# Predictions of a model fitted to DFT for real and hypothetical materials

Compound	Functional	Remark	Young's modulus [GPa]
a-Si₁₇.₉Al₁₀B₄.₇Ti₃.₂O₆₄.₂	ML-r2SCAN+rVV10	a learned potential made the glass	71
amorphous As82Hf12Ga6 oxide	ML-r2SCAN+rVV10	a learned potential made the glass	51.9
a-FeBH (atomic ratio Fe:B:H = 40:27:33, 1.384 g/cc)	ML-r2SCAN+rVV10	a learned potential made the glass	97
FeNiB metallic glass (atomic ratio Fe:Ni:B = 36:29:35)	ML-r2SCAN	a learned potential made the glass; the modulus is about 15% above a fully relaxed glass's	189
amorphous Nb87Ag7Si6 oxide	ML-r2SCAN+rVV10	a learned potential made the glass	63
amorphous Si78Al22 oxynitride with 20% N	ML-r2SCAN+rVV10	a learned potential made the glass	109
a-Ta₁₈.₂Ge₁₂.₁O₆₉.₇	ML-r2SCAN+rVV10	a learned potential made the glass	77
WTiCu metallic glass (atomic ratio W:Ti:Cu = 59:32:9, 2.506 g/cc)	ML-r2SCAN+rVV10	a learned potential made the glass	187
amorphous As44S27Te29	ML-r2SCAN+rVV10	a learned potential made the glass	17.9
MoNiP metallic glass (atomic ratio Mo:Ni:P = 72:8:20)	ML-r2SCAN	a learned potential made the glass; the modulus is about 15% above a fully relaxed glass's	190
a-SnAsSe (atomic ratio Sn:As:Se = 29:12:59)	ML-r2SCAN+rVV10	a learned potential made the glass	21.5
TaNbPdB metallic glass (atomic ratio Ta:Nb:Pd:B = 51:32:11:6)	ML-r2SCAN	a learned potential made the glass; the modulus is about 15% above a fully relaxed glass's	132